Formula; Symmetry; System; Functional; Remark; Result
NdCdSbO; P4/nmm; (102) surface; ML-r2SCAN; -; surface energy σ 0.63 J/m2
single-layer GaS in contact with Pb(110); -; -; ML-r2SCAN+rVV10; -; ideal work of separation (unrelaxed) 0.28 J/m2
cubic Li2MgSi; #215; interstitial Mg; ML-r2SCAN with HSE06 band edges; further charges may be stable; ε(+/0) − Ev 0.45 eV
hexagonal LuAu2Cu3(11-23) slab; #191; -; ML-r2SCAN+rVV10; -; workfunction 4.27 eV
Dy2O3; C2/m; Ca on Dy's site; ML-r2SCAN with HSE06 band edges; "further charges may be stable; 4f levels left out"; ε(0/−) − Ev 0.80 eV
NbN(001) (rock salt structure) with a Pt(001) overlayer; -; -; ML-r2SCAN+rVV10; this method failed a lab check; work of separation (WoS) 3.46 J/m2
amorphous Ge0.9Ga0.1O1.95 on top of GaN; -; -; ML-r2SCAN with hybrid band edges; "a learned potential made the glass; this method failed a lab check"; electron tunneling barrier 0.90 eV
rhombohedral BaPd6In12(0001) slab; #166; -; ML-r2SCAN; -; workfunction 3.41 eV
a-Nb19.8Si6Zr4.2O70; -; -; ML-r2SCAN+rVV10; a learned potential made the glass; Young's modulus 70 GPa
Cs3Tl2F9; R-3c; (01-12) surface, from the bulk band edges; ML-HSE06; -; VBM depth below vacuum 9.12 eV
amorphous La53Hf47 oxide; -; -; ML-r2SCAN+rVV10; a learned potential made the glass; energy of formation ΔEf -3.76 eV atom⁻¹
monoclinic C15H13ClN2O; #4; -; ML-r2SCAN+rVV10; -; E_f -0.08 eV atom⁻¹
monoclinic Au4PdSiBi2; #10; -; ML-r2SCAN; -; Drude plasma energy ħΩ_p 5.98 eV
orthorhombic HgTa2O6; #60; -; ML-r2SCAN+rVV10; -; predicted band gap 3.32 eV
TiHf7O16; Immm; interstitial Ti, in the growth that favours it most; ML-r2SCAN with HSE06 band edges; further charges may be stable; E_form (EF at midgap) -1.38 eV
amorphous Al61Y20Zr19 oxide; -; -; ML-r2SCAN+rVV10; a learned potential made the glass; Young's modulus 136 GPa
monoclinic Ba2ZnGa2(31-1) slab; #12; -; ML-r2SCAN; -; surface energy σ 0.52 J/m2
monoclinic PbNd2Si2S8(111) slab; #9; -; ML-r2SCAN; -; surface energy σ 0.39 J/m2
monoclinic C5H10N2O6; #4; -; ML-r2SCAN; -; incompressibility 19.9 GPa
a-B14.5Si14.1Sc4.8Ta3.7O55.3N7.5; -; -; an ML model of a learned potential; -; mass density 3.11 g/cc
GaP0.125As0.875/In0.75Ga0.25As0.1875P0.8125, coherently strained to (001)-oriented In0.125Al0.875As; -; -; ML-HSE06 + spin-orbit coupling; this method failed a lab check; ΔEv (GaAs0.875P0.125 relative to In0.75Ga0.25As0.1875P0.8125) 0.29 eV
ZrCu6Ge4; R-3m; neutral Cu vacancy, Cu-rich; ML-r2SCAN; -; ΔEf 0.10 eV
monoclinic Ho2CuTiO6; #14; -; ML-r2SCAN and HSE06; -; εs 26.3
monoclinic Ag24As7PS32; #8; -; ML-r2SCAN; -; predicted band gap 0.82 eV
cubic Hf2TcRh(110) slab; #225; -; ML-r2SCAN; -; energy of oxygen adsorption with the regularized-restored SCAN (r²SCAN) functional -2.66 eV
monoclinic K6Sc2Zn16CuP6Pd9(001) slab; #14; -; an ML model of the study of adsorption in HSE06 (starting from r2SCAN's structures); -; DFT-HSE06 adsorption energy of atomic hydrogen 0.09 eV
orthorhombic ordered MgTe0.2S0.8; #19; -; ML-r2SCAN+rVV10; without LO-TO splitting; top zone-centre optical mode 393 cm^-1
trigonal Ni2CuH3; #164; -; ML-HSE06; -; predicted band gap 0.00 eV
two-layer Nb3WSe8; -; -; ML-r2SCAN+rVV10; this method failed a lab check; interlayer separation energy 0.371 J/m2
BaO(001) (rock salt structure) with an Ag(111) overlayer; -; -; ML-r2SCAN+rVV10 with HSE06 band edges; -; electron barrier height 2.05 eV
a-SiO2/(Mg,Mo)Ox/a-HfO2 (Mg:Mo = 75:25 in the interlayer); -; -; ML-r2SCAN; "a learned potential made the glass; this method failed a lab check; the HfO2 is largely crystalline"; change in threshold voltage -0.279 V
amorphous Si90P10 oxide; -; -; ML-r2SCAN with HSE06's shift; "a learned potential made the glass; this method failed a lab check"; predicted optical band gap (Tauc) 7.98 eV